Machine-learning estimates for real and hypothetical materials (not calculations)

Task: estimate the ML-r²SCAN+rVV10 with HSE06 band edges result for Ta(110) on GeO2(110) (rutile structure).
Answer: φBn 0.49 eV